crystal; space group; method; result
Nd5Si19B6; P6/mmm; ML-r²SCAN; width of the photon-energy range with hyperbolic dispersion 0.000 eV
Si3Ag28Pt; I41/amd; ML-r²SCAN; small-sphere absorption in water over the 700–1350 nm range 2.40 μm²/μm³